Machine-learning estimates, not calculations

sapphire (Al2O3), nearest-neighbor pair of an extra, interstitial H atom and B substituting for Al / ML-predicted HSE06 / energy gain upon B_Al(+1) + H_i(+1) → B_Al–H_i(+2): 0.34 eV
monoclinic HfO2, complex of a single Li interstitial and the Na-on-Hf substitution at nearest-neighbour separation / surrogate HSE06 / pair binding energy at total charge 0: 0.84 eV
wurtzite GaN, P on N's site next to Y on Ga's site / ML-predicted HSE06 / E_B (neutral): -0.44 eV
4H-SiC, As_Si substitutional defect adjacent to S on the C sublattice / ML-estimated HSE06 / pair binding energy for a Fermi level at the conduction band's bottom: 1.05 eV
rutile SnO2 [P42/mnm], Al at a site normally held by Sn in the first coordination shell of the Mn-on-Sn substitution / ML-HSE06 / E_B (neutral): 0.89 eV
InGaZnO4 [P2/m], first-neighbour pair formed by As on the Ga sublattice and an extra F atom between lattice sites, an ordered alloy / ML-HSE06 / complex binding energy for total charge -1: 0.45 eV
α-quartz SiO2, Ga on O's site next to Zr on Si's site / ML-HSE06 / binding energy when E_F lies at the valence band's top: 2.69 eV
orthorhombic Si2N2O, substitutional B on the Si sublattice next to Ge at a Si site / ML-HSE06 / pair binding energy (B_Si(-1) + Ge_Si(0) → B_Si–Ge_Si(-1)): 0.17 eV